Machine-learning estimates, not calculations

Crystal	Symmetry	Case	Theory	Remark	Transition level above valence band (+2/0) [eV]
4H-SiC	P63mc	P on C's site next to interstitial Cu	ML-HSE06	shallow levels aren't counted	2.13